Surrogate-model predictions

- Fm-3m AcH2(111) on I4/mmm MoSi2(110): ML-r2SCAN+rVV10 work of separation 2.05 J/m2
- Cu(111) [Fm-3m]/BaTe3(100) [P-42_1m] stack: ML-r2SCAN+rVV10 (remark: this method failed a lab check: work of separation) work of separation 1.34 J/m2